Cu2Mg3Si2 in P4/nmm, no. 129 | ML-r²SCAN | elastic tensor component C12: 43 GPa
Sc2GeTeS4Cl2 in C2/m | ML-r²SCAN | density: 3.2 g/cm3